Estimates, from a fitted model

For each compound: ML-estimated average atomic volume [Å³]; ML-estimated enthalpy of formation ΔH_f [eV/atom]
AlP0.9Sb0.1 | 21.2, -0.73
SnH5CI2.45Br0.55N2 (Amm2) | 20.4, -0.32
orthorhombic RbIn<sub>2</sub>Na<sub>3</sub>Se<sub>5</sub> (Cmcm) | 29.1, -1.07
DyInIr | 20.9, -0.71
H<sub>10</sub>C<sub>17</sub>O | 9.81, 0.03
monoclinic Mg<sub>3</sub>Se<sub>4</sub> (C2/m) | 23.0, -1.20
H<sub>12</sub>C<sub>5</sub>Cl<sub>2</sub>F<sub>4</sub> | 10.66, -0.58
KCaPO<sub>4</sub> | 13.62, -3.02
AlH2KO9S2 | 11.50, -1.96
orthorhombic RbTaAg<sub>2</sub>Se<sub>4</sub> (Ama2) | 29.5, -0.72
KEu<sub>2</sub>TaTe<sub>6</sub> | 33.5, -1.12
Nd<sub>11</sub>In<sub>6</sub>Ge<sub>4</sub> | 27.5, -0.74
RbBC<sub>3</sub>F<sub>5</sub> | 14.90, -1.82
K<sub>2</sub>BaMn(PO<sub>4</sub>)<sub>2</sub> | 14.14, -2.76
Yb<sub>2</sub>MgSi<sub>3</sub>S<sub>10</sub> | 21.6, -1.40
YbV2 | 18.85, 0.03